Estimates, from a fitted model

# ML-estimated volume per atom [Å³]; ML-estimated formation enthalpy [eV/atom]; ML-estimated Young's modulus [GPa]
Cu2H5C2SI5O5 (P21/c), 19.7 -0.70 17.4
La₅Zn₄P₄Cl₂O₄ (I4/mmm, tetragonal), 19.4 -2.20 96
AsSnF7, 15.7 -2.27 19.9
Ge₂Pt₆B, 14.3 -0.37 144
IrSnCu₄, 13.5 -0.08 160
CuSi₂S₂O₆F₆, 13.0 -2.23 43.9
SrZrGe₂Se₇, 26 -1.01 44.8
Rb₂DyBr₆ (I4₁/amd, tetragonal), 35 -2.04 16.9